# Estimates from a network trained on simulations for materials that may not exist (not calculations)

At the ML-r2SCAN+rVV10 level, amorphous yttrium-germanium-selenium (10 at.% Y, 43 at.% Ge and 47 at.% Se) (remark: a learned potential made the glass) shows a mass density of 4.89 g/cm^3.
According to ML-r2SCAN+rVV10, amorphous Ge18Sb7Se32Te43 (remark: a learned potential made the glass) has a mass density of 5.05 g/cm^3.
At the ML-r2SCAN+rVV10 level, a-Al-Zn-In-O (cation ratio Al:Zn:In = 34:33:33) (remark: a learned potential made the glass) shows a mass density of 5.23 g/cm^3.
At the ML-r2SCAN+rVV10 level, a-Si-Ti-B-Sr-O (cation ratio Si:Ti:B:Sr = 57:17:17:9) (remark: a learned potential made the glass) shows a mass density of 2.63 g/cm^3.
According to ML-r2SCAN+rVV10, amorphous Si50Al40Zn10 oxide (remark: a learned potential made the glass) has a mass density of 2.75 g/cm^3.
According to ML-r2SCAN+rVV10, amorphous tin-germanium-phosphorus (11 at.% Sn, 17 at.% Ge and 72 at.% P) (remark: a learned potential made the glass) has a mass density of 3.81 g/cm^3.
At the ML-r2SCAN+rVV10 level, amorphous lead-germanium-sulfur (38 at.% Pb, 48 at.% Ge and 14 at.% S) (remark: a learned potential made the glass) shows a mass density of 6.74 g/cm^3.
At the ML-r2SCAN+rVV10 level, amorphous Hf/Ga-doped GeO2 (12 cation % Hf and 11 cation % Ga) (remark: a learned potential made the glass) shows a mass density of 4.45 g/cm^3.